# Output of a DFT surrogate for real and hypothetical materials (not first-principles results)

## SrRu6O12 (P4/n)
ML-DFT-r2SCAN results
TD derived from the average phonon frequency: 719 K

## Rb₇Np₃VBr₂₁ (Amm2)
ML-r²SCAN+U results
TD derived from the average phonon frequency: 171 K